ML estimates for real and hypothetical materials (not simulated directly)

We ran ML-r²SCAN+U on Sr2NiPaO6 (C2/m) and found that its hole effective mass mp* is 1.1 m0.
We ran ML-r2SCAN on NiRh2Se4 (No. 227) and found that its electron-phonon resistivity at 300 K is 106 μΩ·cm.
We ran ML-r²SCAN+rVV10 on P-4m2 InGaAs2(100) [zincblende (110)] on P4/nmm PrSF(001) (remark: this method failed a lab check) and found that its work of separation is 0.6 J/m².
When Ca3P6O6N8 (No. 71) is calculated with ML-HSE06, the optical permittivity ε_opt is 3.3.
We ran ML-r²SCAN+rVV10 with HSE06 band edges on GeSe monolayer contacted by TiS2 (remark: this method failed a lab check) and found that its electron Schottky barrier is 1.8 eV.
When the I4_1/amd Sn(110)/Fd-3m Mg2GeO4(110) contact is calculated with ML-r²SCAN+rVV10 with HSE06 band edges (remark: this method failed a lab check), the electron Schottky barrier is 1.6 eV.
When MnNiAl12(100) surface (No. 38) is calculated with ML-r2SCAN, the E_surf is 1.2 J/m².
We ran an ML model of a learned potential on amorphous As19Si21Te60 and found that its density (d) is 4.7 g/cc.